Predictions of a model fitted to DFT for possibly hypothetical materials (not simulated directly):

Calculations on a HfPt3/AlAs(001) Schottky junction with ML-r2SCAN meta-GGA yield an interface energy per unit area of 0.9 J/m^2.
With ML-r²SCAN+rVV10, we obtain for Sr3SnGeTe2Se4 (Pnma) a m_h* of 0.8 mₑ.
With ML-r²SCAN+rVV10 with HSE06 band edges, we obtain for the Pb(110)/1L Bi2Te3 junction (remark: this method failed a lab check) an n-type Schottky barrier of -0.8 eV.
With ML-r²SCAN0, we obtain for Br32 Ca16 I16 Tl15 V1 (Cm, no. 8) a predicted band gap of 3.9 eV.
Calculations on a single Cd ↔ Ge site swap in Cd1 Ge1 P2 (I-42d, no. 122) (charge: 0) with ML-r2SCAN meta-GGA yield a formation energy of a pair of neighbouring anti-site defects of 1.6 eV.
With an ML model of the study of adsorption in HSE06 (starting from r²SCAN's structures), we obtain for the (010) surface of Hf1 O4 V1 (P2/c, no. 13) an E_ads of OH (HSE06) of 0.6 eV.
Calculations on Ge1 S2 (I-42d, no. 122) with ML-r²SCAN+rVV10 (remark: without LO-TO splitting) yield a highest phonon wavenumber at q = 0 (without LO–TO splitting) of 415 1/cm.
Calculations on Ag6 Mg1 Pd2 (C2/m, no. 12) with ML-r2SCAN meta-GGA yield a predicted band gap of 0.0 eV.
With ML-r2SCAN meta-GGA, we obtain for the (110) surface of As1 Cd1 K1 (F-43m, no. 216) (from the bulk band edges) an ionisation energy of 3.2 eV.
Calculations on HoAs(100) with a NbPd3(001) overlayer with ML-r²SCAN+rVV10 (remark: this method failed a lab check) yield a work of separation per unit area of 2.6 J/m^2.
With ML-r2SCAN meta-GGA, we obtain for TiN on Ga2AsSb(110) an interface energy per unit area of 1.8 J/m^2.
With ML-r2SCAN meta-GGA, we obtain for Sr2Co4Sn3Sb (P-4m2) a ΔH_f of -0.2 eV per atom.
With ML-RPBE, we obtain for the (010) surface of MoTc4Si3 (Cmcm) an OH adsorption energy (RPBE) of -0.3 eV.
Calculations on Cu at infinite dilution in bcc Cr with ML-r2SCAN meta-GGA yield a solution energy referenced to the solute's elemental chemical potential of 0.9 eV.
With an ML model of the study of adsorption in HSE06 (starting from r²SCAN+rVV10's structures), we obtain for the (0001) surface of As2 S1 Te2 (R-3m, no. 166) an E_ads of CO (HSE06) of 0.0 eV.
With ML-r2SCAN meta-GGA, we obtain for the crystalline Tc3Pt/amorphous HfSiO4 interface, with 7 O/nm² at the interface (remark: a learned potential made the glass) an unrelaxed work of separation of 1.2 J/m^2.